Estimates, from a fitted model

Columns: ML-estimated energy gap [electronvolts]; ML-estimated Debye temperature [K]; ML-estimated volume modulus [GPa]; ML-estimated formation enthalpy [eV per atom]; ML-estimated volume per atom [Å³/atom]
Bi5N0.95H0.05O10 = 2.9 207 57 -1.06 15.8
Si0.1Ge2.9Ir2 = 0.74 258 173 -0.34 16.1
K2Gd2Sb2Se8.1S0.9 (C2/m) = 1.4 180 27.8 -1.12 28
K3LiPtO4 (C2/c) = 1.9 276 42.3 -1.47 16.1
Hg3AsSe3.8Te0.2I = 2.1 132 25.5 -0.23 29
LuTlS2 = 1.9 205 52 -1.63 25
EuDyAgS3 = 2.0 243 58 -1.86 23
Rb2Cd2.85Zn0.15B16O28 = 4.6 507 74 -2.54 11.1
Y1.84In0.16O3 = 5.5 485 150 -3.77 14.6
Sn1.9Si0.1SbSe2I3 = 1.5 136 20.6 -0.36 34
K4La3ZrAsO11 = 4.7 365 73 -2.92 16.8
Gd3Si2ClSe8 = 2.2 218 49.3 -1.47 25
GdCo3(AlO3)4 = 2.8 716 234 -2.71 9.0
Ag4HgGe2CS9 = 2.3 187 35.2 -0.23 22
BInAs2 = 1.0 326 91 -0.03 19.7
Ba3P2(IrO4)4 = 0.9 315 105 -2.03 13.8
CuZn(CN)4 = 4.3 208 41.5 0.23 18.0
GdCu4B3O10 = 2.5 447 105 -2.04 10.7
Co2.96In0.04O4 = 1.5 526 215 -1.36 9.4
Al1.94Bi0.06O3 = 6.4 851 213 -3.37 9.1
Ba0.78Ge0.22Se = 2.3 201 38.5 -1.83 33
K0.1Cu0.9InTe2 = 1.0 181 34.5 -0.37 30
HfSbF = 0.63 248 89 -1.92 19.3
As0.4P0.6 (Cmce) = 0.20 252 29.6 -0.03 21